{"compound": "Ta₂NTe₅", "space_group": "No. 63", "method": "ML-r2SCAN+rVV10", "width of hyperbolic range [eV]": 0.318}
{"compound": "Ca₃La", "space_group": "No. 123", "method": "ML-r²SCAN", "width of hyperbolic range [eV]": 0.000}
{"compound": "Th₂HTe₃", "space_group": "No. 62", "method": "ML-r²SCAN", "width of hyperbolic range [eV]": 0.000}
{"compound": "La₂RhCuAl₄", "space_group": "No. 38", "method": "ML-r²SCAN", "width of hyperbolic range [eV]": 0.000}
{"compound": "Zn₂Rh₁₂Se₇", "space_group": "No. 147", "method": "ML-r²SCAN", "width of hyperbolic range [eV]": 0.000}
{"compound": "SrLu₄Y₃Te₈", "space_group": "No. 166", "method": "ML-r2SCAN+rVV10", "width of hyperbolic range [eV]": 0.000}
{"compound": "RhAl6Pt", "space_group": "P4/mmm", "method": "ML-r²SCAN", "width of hyperbolic range [eV]": 0.000}
{"compound": "Mg4IrGe", "space_group": "C2/c", "method": "ML-r²SCAN", "width of hyperbolic range [eV]": 0.000}
{"compound": "Zr6Co9Ge4Pd2Pt10", "space_group": "R-3m", "method": "ML-r²SCAN", "width of hyperbolic range [eV]": 0.000}
{"compound": "Ba₃Ga₂Si₄", "space_group": "No. 12", "method": "ML-r²SCAN", "width of hyperbolic range [eV]": 0.000}
{"compound": "La5AgPb3", "space_group": "P63/mcm", "method": "ML-r²SCAN", "width of hyperbolic range [eV]": 0.000}
{"compound": "Y₃MgSc₃Bi₂", "space_group": "No. 156", "method": "ML-r²SCAN", "width of hyperbolic range [eV]": 0.000}
{"compound": "Mg₁₃Ir", "space_group": "No. 12", "method": "ML-r²SCAN", "width of hyperbolic range [eV]": 0.000}
{"compound": "LaPtRuGa2", "space_group": "I-4m2", "method": "ML-r²SCAN", "width of hyperbolic range [eV]": 0.000}
{"compound": "Ta₂PtTe₆", "space_group": "No. 12", "method": "ML-r2SCAN+rVV10", "width of hyperbolic range [eV]": 0.072}
{"compound": "Ga₃SnSb₂Pt₁₈", "space_group": "No. 99", "method": "ML-r²SCAN", "width of hyperbolic range [eV]": 0.000}
{"compound": "Zr₂TaGe", "space_group": "No. 113", "method": "ML-r²SCAN", "width of hyperbolic range [eV]": 0.000}
{"compound": "Ra₄Mg₂Zr₉Ni₃", "space_group": "No. 65", "method": "ML-r²SCAN", "width of hyperbolic range [eV]": 0.000}
{"compound": "Y5Ta2Fe9IrAu2", "space_group": "P4/mmm", "method": "ML-r²SCAN", "width of hyperbolic range [eV]": 0.000}
{"compound": "Zn₁₂IrCd₃", "space_group": "No. 123", "method": "ML-r²SCAN", "width of hyperbolic range [eV]": 0.000}
{"compound": "SrGa₂MgGe", "space_group": "No. 44", "method": "ML-r²SCAN", "width of hyperbolic range [eV]": 0.000}
{"compound": "Er₆Zn₅In", "space_group": "No. 10", "method": "ML-r²SCAN", "width of hyperbolic range [eV]": 0.000}
{"compound": "SrAuGa₂Ge", "space_group": "No. 44", "method": "ML-r²SCAN", "width of hyperbolic range [eV]": 0.000}
{"compound": "Y2Ni5GaB2", "space_group": "P4/mbm", "method": "ML-r²SCAN", "width of hyperbolic range [eV]": 0.000}
{"compound": "Y₁₀Ge₄W₃", "space_group": "No. 139", "method": "ML-r²SCAN", "width of hyperbolic range [eV]": 0.000}
{"compound": "Pd3Zn23", "space_group": "P-6", "method": "ML-r²SCAN", "width of hyperbolic range [eV]": 0.000}
{"compound": "PdRhGa₆", "space_group": "No. 25", "method": "ML-r²SCAN", "width of hyperbolic range [eV]": 0.000}
{"compound": "MgCu₄Pd₈", "space_group": "No. 139", "method": "ML-r²SCAN", "width of hyperbolic range [eV]": 0.000}
{"compound": "Ba₂Au₄AgAl₃", "space_group": "No. 115", "method": "ML-r²SCAN", "width of hyperbolic range [eV]": 0.000}
{"compound": "BaMgRuSb", "space_group": "No. 129", "method": "ML-r2SCAN+rVV10", "width of hyperbolic range [eV]": 0.003}
{"compound": "Ca20MgZn16Au3", "space_group": "I4/mcm", "method": "ML-r²SCAN", "width of hyperbolic range [eV]": 0.000}
{"compound": "Sc₃Au₄Ge₄", "space_group": "No. 71", "method": "ML-r²SCAN", "width of hyperbolic range [eV]": 0.000}